Surrogate-model predictions:

With ML-r2SCAN+U, we obtain for Mg10Ta2Al5Mo3O30 in P63, hexagonal a hole mass of 16 m_e.
Calculations on the V_S⁰ defect in CdBe3S4 in R3m, rhombohedral (at the S-rich extreme) with ML-r²SCAN yield a formation energy of 2.0 eV.
Calculations on Mg6BaSn5 in Cmmm with ML-r²SCAN yield an estimated band gap of 0.0 eV.
Calculations on RbNa3Cr2O8 in R-3m, rhombohedral with ML-r²SCAN (remark: without LO-TO splitting) yield a highest zone-center phonon frequency of 960 cm⁻¹.
Calculations on YZn12 on GaN(0001) with ML-r2SCAN with HSE06 band edges (remark: this method failed a lab check) yield an electron barrier of 1.2 eV.
With ML-r2SCAN+rVV10, we obtain for Si18Ge22S27Se33 glass (remark: a learned potential made the glass) a Young's modulus of 19 GPa.
With ML-r2SCAN+rVV10, we obtain for a Ta2Se contact to ML tungsten disulfide a unrelaxed work of separation of 0.3 J/m².
With ML-GGA-PBEsol, we obtain for Sc7CdGaPt2 in Pm, monoclinic a resistivity at 300 K of 152 μΩ cm.
Calculations on AlAs/In0.1875Al0.8125As0.8125Sb0.1875 on GaP(001) with ML-HSE06 with spin–orbit coupling (remark: this method failed a lab check) yield a hole barrier from the first layer into the second of -0.6 eV.
With ML-r²SCAN, we obtain for the hafnium–niobium anti-site defect pair in HfNb4S8 in P63/mmc, hexagonal (charge: 0) an energy to exchange two nearby atoms of 1.2 eV.
With ML-r2SCAN+rVV10, we obtain for Hf0.92La0.08O0.692N0.845 glass (remark: a learned potential made the glass) a density of 9.8 g/cm³.
Calculations on PrSc3S6 in P21/m, monoclinic with ML-HSE (remark: 4f levels left out) yield an estimated band gap of 1.5 eV.
With ML-r2SCAN+rVV10, we obtain for the (10-2) surface plane of HfW2O6 in P21/c, monoclinic a work function of 4.4 eV.
With ML-r2SCAN+rVV10 with HSE06 band edges, we obtain for a platinum ditelluride contact to ML tungsten disulfide (remark: this method failed a lab check) an electron barrier of 0.6 eV.
With ML-r2SCAN with HSE06's shift, we obtain for 32.6Al2O3–58.2BaO–9.2B2O3 glass (mol%) (remark: a learned potential made the glass; this method failed a lab check) an estimated Tauc gap of 5.2 eV.
Calculations on KNaLa2Ag(BO3)3 in Ima2, orthorhombic with ML-r²SCAN yield a bulk modulus of 89 GPa.